{"compound": "hexagonal rubidium fluoride (10-11) surface", "space_group": "No. 194", "method": "ML-DFT-r2SCAN", "tensile surface stress averaged over directions [N/m]": 0.23}
{"compound": "AgAlSe2", "space_group": "P42/m", "system": "(101) surface", "method": "ML-r2SCAN+rVV10", "tensile surface stress averaged over directions [N/m]": 0.10}
{"compound": "KLiSO4", "space_group": "P-3m1", "system": "(0001) surface", "method": "ML-DFT-r2SCAN", "tensile surface stress averaged over directions [N/m]": 0.02}
{"compound": "tetragonal BaSn4 (101) surface", "space_group": "No. 139", "method": "ML-DFT-r2SCAN", "tensile surface stress averaged over directions [N/m]": 0.73}
{"compound": "hexagonal Sn2Co2Zn (20-21) surface", "space_group": "No. 194", "method": "ML-DFT-r2SCAN", "tensile surface stress averaged over directions [N/m]": 0.93}
{"compound": "tetragonal Ba2YB18 (102) surface", "space_group": "No. 123", "method": "ML-DFT-r2SCAN", "tensile surface stress averaged over directions [N/m]": 0.73}
{"compound": "BiGa2AlS6", "space_group": "C2/c", "system": "(001) surface", "method": "ML-DFT-r2SCAN", "tensile surface stress averaged over directions [N/m]": 0.30}
{"compound": "Sr2Mg2Sb2O", "space_group": "P63/mmc", "system": "(0001) surface", "method": "ML-DFT-r2SCAN", "tensile surface stress averaged over directions [N/m]": -0.06}
{"compound": "cubic Hf3Sb (211) surface", "space_group": "No. 223", "method": "ML-DFT-r2SCAN", "tensile surface stress averaged over directions [N/m]": 1.71}
{"compound": "cubic magnesium selenide (210) surface", "space_group": "No. 225", "method": "ML-DFT-r2SCAN", "tensile surface stress averaged over directions [N/m]": 0.68}
{"compound": "tetragonal thorium oxytelluride (001) surface", "space_group": "No. 129", "method": "ML-DFT-r2SCAN", "tensile surface stress averaged over directions [N/m]": 0.99}
{"compound": "triclinic AgZn2GaSe4 (010) surface", "space_group": "No. 1", "method": "ML-r2SCAN+rVV10", "tensile surface stress averaged over directions [N/m]": 0.40}
{"compound": "SbPd2", "space_group": "Fd-3m", "system": "(100) surface", "method": "ML-DFT-r2SCAN", "tensile surface stress averaged over directions [N/m]": 0.97}
{"compound": "V5SiB2 T2 phase (112) surface", "method": "ML-DFT-r2SCAN", "tensile surface stress averaged over directions [N/m]": 2.20}
{"compound": "ScZr3Ru4", "space_group": "Im-3m", "system": "(110) surface", "method": "ML-DFT-r2SCAN", "tensile surface stress averaged over directions [N/m]": 2.47}
{"compound": "monoclinic CeMnS2 (10-1) surface", "space_group": "No. 15", "method": "ML-DFT-r2SCAN", "tensile surface stress averaged over directions [N/m]": 0.57}
{"compound": "NiSO4", "space_group": "Cmcm", "system": "(110) surface", "method": "ML-r2SCAN+U", "tensile surface stress averaged over directions [N/m]": -0.27}
{"compound": "orthorhombic Sr3Pd4Ge4 (114) surface", "space_group": "No. 71", "method": "ML-DFT-r2SCAN", "tensile surface stress averaged over directions [N/m]": 0.50}
{"compound": "ZrRuSi", "space_group": "P-62m", "system": "(10-10) surface", "method": "ML-DFT-r2SCAN", "tensile surface stress averaged over directions [N/m]": 2.93}
{"compound": "tetragonal RbBiCu2F8 (112) surface", "space_group": "No. 97", "method": "ML-DFT-r2SCAN", "tensile surface stress averaged over directions [N/m]": 0.25}
{"compound": "trigonal BaMg2Sb2 (01-11) surface", "space_group": "No. 164", "method": "ML-r2SCAN+rVV10", "tensile surface stress averaged over directions [N/m]": 0.26}
{"compound": "V10ReSi6W3N9", "space_group": "Cmmm", "system": "(110) surface", "method": "ML-DFT-r2SCAN", "tensile surface stress averaged over directions [N/m]": 2.02}
{"compound": "tetragonal CeFe2Ge2 (103) surface", "space_group": "No. 139", "method": "ML-DFT-r2SCAN", "tensile surface stress averaged over directions [N/m]": 0.44}
{"compound": "monoclinic Eu3Ga2P4 (101) surface", "space_group": "No. 15", "method": "ML-DFT-r2SCAN", "tensile surface stress averaged over directions [N/m]": 0.51}
{"compound": "monoclinic cadmium azide (101) surface", "space_group": "No. 11", "method": "ML-DFT-r2SCAN", "tensile surface stress averaged over directions [N/m]": 0.18}
{"compound": "hexagonal GdMgSc2Ta2Si3 (10-10) surface", "space_group": "No. 189", "method": "ML-DFT-r2SCAN", "tensile surface stress averaged over directions [N/m]": 1.39}
{"compound": "tetragonal InMoO4F (112) surface", "space_group": "No. 129", "method": "ML-r2SCAN+U", "tensile surface stress averaged over directions [N/m]": 1.03}
{"compound": "orthorhombic SrZnSnSe4 (001) surface", "space_group": "No. 58", "method": "ML-r2SCAN+rVV10", "tensile surface stress averaged over directions [N/m]": 0.26}
{"compound": "monoclinic Fe5O2 (510) surface", "space_group": "No. 15", "method": "ML-DFT-r2SCAN", "tensile surface stress averaged over directions [N/m]": 1.24}
{"compound": "YMgTiAl3", "space_group": "Pnma", "system": "(001) surface", "method": "ML-DFT-r2SCAN", "tensile surface stress averaged over directions [N/m]": 1.21}
{"compound": "trigonal Ba3SrAs2O9 (0001) surface", "space_group": "No. 164", "method": "ML-DFT-r2SCAN", "tensile surface stress averaged over directions [N/m]": 0.42}
{"compound": "Ca6Al2O", "space_group": "P21/c", "system": "(001) surface", "method": "ML-DFT-r2SCAN", "tensile surface stress averaged over directions [N/m]": 0.24}